Machine-learning estimates, not calculations

{"formula": "wurtzite BeO", "case": "defect pair of a vanadium interstitial defect and beryllium-site zirconium", "xc": "ML-predicted hybrid DFT (HSE06)", "remark": "shallow levels aren't counted", "(+1/0) CTL above the VBM [eV]": 6.58}
{"formula": "monoclinic ZrO2", "case": "complex of gallium on the zirconium site and interstitial oxygen", "xc": "ML-HSE06", "binding energy in the neutral charge state [eV]": 1.12}
{"formula": "SiC", "sg": "P63mc", "case": "Ni migration by the interstitial mechanism, 4H, charge +2", "xc": "surrogate HSE06", "migration energy [eV]": 2.23}
{"formula": "HfO2", "sg": "Pca21", "case": "single Mo atom replacing Hf adjacent to one La atom in place of a host Hf atom", "xc": "surrogate HSE06", "pair binding energy at total charge -3 [eV]": 0.02}